# Estimates from a network trained on simulations for real and hypothetical materials (not simulated directly)

ML-r2SCAN meta-GGA run on Al3O7P (R3m), temp. 300 K finished: isotopically pure lattice thermal conductivity = 14.5 W/(m K)